Surrogate-model predictions

Pm-3m ScAl3(110) on I41md NbAs(103) was studied in ML-r²SCAN+rVV10, where its W$_{sep}$ equals 2.16 J m⁻².